# Learned estimates of DFT results for materials that may not exist (not first-principles results)

Calculations on amorphous SiO2/HfO2 with an oxide layer of 50% Be and 50% Ga with ML-DFT (r2SCAN) (remark: a learned potential made the glass; this method failed a lab check; the HfO2 is largely crystalline) yield a ΔVt of 0.127 V.
Calculations on a-SiO₂/a-HfO₂ (oxide layer: 50% Ba + 50% Ti) with ML-DFT (r2SCAN) (remark: a learned potential made the glass; this method failed a lab check; the HfO2 is largely crystalline) yield a ΔVt of -0.776 V.
With ML-DFT (r2SCAN), we obtain for a-SiO₂/a-HfO₂ (oxide layer: 75% Ba + 25% B) (remark: a learned potential made the glass; this method failed a lab check; the HfO2 is largely crystalline) a ΔVt of -1.221 V.
With ML-DFT (r2SCAN), we obtain for a-SiO₂/a-HfO₂ (oxide layer: 50% Nb + 50% Sn) (remark: a learned potential made the glass; this method failed a lab check; the HfO2 is largely crystalline) a ΔVt of -0.159 V.
Calculations on a-SiO₂/a-HfO₂ (oxide layer: 75% Nb + 25% Ho) with ML-DFT (r2SCAN) (remark: a learned potential made the glass; this method failed a lab check; the HfO2 is largely crystalline) yield a ΔVt of -0.146 V.
With ML-DFT (r2SCAN), we obtain for (Ra,Zr)O_x-inserted amorphous SiO₂/HfO₂ at a cation dose of 10.9×10¹⁴ cm⁻² (50% Ra, 50% Zr) (remark: a learned potential made the glass; this method failed a lab check; the HfO2 is largely crystalline) a ΔVt of -0.739 V.
Calculations on a-SiO₂/a-HfO₂ (oxide layer: 75% Gd + 25% Nb) with ML-DFT (r2SCAN) (remark: a learned potential made the glass; this method failed a lab check; the HfO2 is largely crystalline) yield a ΔVt of -0.305 V.
Calculations on (Ba,Sr)O_x-inserted amorphous SiO₂/HfO₂ at a cation dose of 3.6×10¹⁴ cm⁻² (50% Ba, 50% Sr) with ML-DFT (r2SCAN) (remark: a learned potential made the glass; this method failed a lab check; the HfO2 is largely crystalline) yield a ΔVt of -1.289 V.
Calculations on a-SiO₂/a-HfO₂ (oxide layer: 75% B + 25% U) with ML-DFT (r2SCAN) (remark: a learned potential made the glass; this method failed a lab check; the HfO2 is largely crystalline) yield a ΔVt of -0.265 V.
With ML-DFT (r2SCAN), we obtain for a-SiO₂/a-HfO₂ (oxide layer: 75% Al + 25% B) (remark: a learned potential made the glass; this method failed a lab check; the HfO2 is largely crystalline) a ΔVt of 0.136 V.
Calculations on a-SiO₂/a-HfO₂ (oxide layer: 75% W + 25% Ta) with ML-DFT (r2SCAN) (remark: a learned potential made the glass; this method failed a lab check; the HfO2 is largely crystalline) yield a ΔVt of -0.216 V.
Calculations on a-SiO₂/a-HfO₂ (oxide layer: 75% Al + 25% Sn) with ML-DFT (r2SCAN) (remark: a learned potential made the glass; this method failed a lab check; the HfO2 is largely crystalline) yield a ΔVt of 0.088 V.
With ML-DFT (r2SCAN), we obtain for (Ba,Ho)O_x-inserted amorphous SiO₂/HfO₂ at a cation dose of 10.9×10¹⁴ cm⁻² (50% Ba, 50% Ho) (remark: a learned potential made the glass; this method failed a lab check; the HfO2 is largely crystalline) a ΔVt of -0.921 V.
Calculations on a-SiO₂/a-HfO₂ (oxide layer: 75% Mo + 25% Ca) with ML-DFT (r2SCAN) (remark: a learned potential made the glass; this method failed a lab check; the HfO2 is largely crystalline) yield a ΔVt of -0.419 V.
Calculations on a-SiO₂/a-HfO₂ (oxide layer: 75% Al + 25% Gd) with ML-DFT (r2SCAN) (remark: a learned potential made the glass; this method failed a lab check; the HfO2 is largely crystalline) yield a ΔVt of -0.046 V.
Calculations on a-SiO₂/a-HfO₂ (oxide layer: 75% Ta + 25% P) with ML-DFT (r2SCAN) (remark: a learned potential made the glass; this method failed a lab check; the HfO2 is largely crystalline) yield a ΔVt of -0.307 V.